Estimated by a model fitted to DFT

compound	theory	remark	work of separation W$_{sep}$ [J/m^2]
NbIr$_3$ (111) grown on Gd$_2$BiO$_2$ (001)	estimated r2SCAN+rVV10	-	3.41
Si-terminated Ti$_3$SiC$_2$ (0001)–Al (111) interface	estimated r2SCAN+rVV10	this method has passed no lab check, and failed one on pairs that react	2.3
Fm-3m HfN(100) on I-42d MgGeP2(110)	estimated r2SCAN+rVV10	this method failed a lab check: work of separation	1.76
Nb$_2$C (100) grown on Pd$_5$B$_2$ (201)	estimated r2SCAN+rVV10	-	3.87